Properties predicted by machine learning for possibly hypothetical materials (not simulated directly):

film of a-Y0.9Ga0.1O1.5 on gallium arsenide by ML-r2SCAN with hybrid band edges (remark: a learned potential made the glass; this method failed a lab check) => conduction-band offset ΔEc (Y0.9Ga0.1O1.5 minus GaAs) 1.64 eV
columbite-type zinc metavanadate, substitutional Co impurity at the Zn site by ML-HSE (remark: further charges may be stable) => ε(0/-) − Ev 3.18 eV
amorphous Sb56Ge12Te24S8 by ML-r2SCAN+rVV10 (remark: a learned potential made the glass) => formation energy 0.06 eV atom⁻¹
Nb11Te69Se20 glass by ML-r2SCAN+rVV10 (remark: a learned potential made the glass) => Young's modulus 20.2 GPa